Estimates, from a fitted model

# ML-estimated dielectric constant
CaFeSi₄O₁₀ 7.4
Sr5Ta3.84Nb0.16O15 35
Cs₃TeHO₄ 8
CeWIrO₆ 20
Ba2ZnTeO6 16
Y₂Zn₃SrSb₂O₁₂ 17
Cu₁.₅Ni₀.₅O 9
Sm2Pb2O7 21
CaTiTa2O8 [P2/c] 27
As₂Se₂O₉ 9
CaHF 8
Mg2DyNbCe0.0144Nd0.0036O6.04 19
YbTiTaS₆ 44
LiTbSb₄O₁₂ 13
SrHf₀.₈₄Ti₀.₁₆O₃ 37
CoVO₄ 10
Rb₃N 8
NiOsMoO₆ 15
AgH₂SeNO₃ 6.7
K2.76Li0.24Si2Ta3O13 28
MgP₂ 9
O₆SiTaY 18
Rb₄Ni₃F₁₀ 5.6
Ca₃LaTa₃O₁₂ 31